Estimates for ideal, clean interfaces

Within ML-r2SCAN+rVV10, CaIn2P2(0001) [P63/mmc] on top of HfO2(101) [P42/nmc] is found to have an ideal work of separation (W_sep) of 1.14 J/m2. Within ML-r2SCAN+rVV10, Cmcm ZrGe2(010) on Pm-3m YAg(100) is found to have an ideal work of separation (W_sep) of 3.29 J/m2. Within ML-r2SCAN+rVV10, TaNi2(110) [I4/mmm] on top of ZrW2(100) [Fd-3m] is found to have an ideal work of separation (W_sep) of 4.59 J/m2. Within ML-r2SCAN+rVV10, P4mm PbTiO3(100) on F-43m AlP(110) is found to have an ideal work of separation (W_sep) of 1.21 J/m2.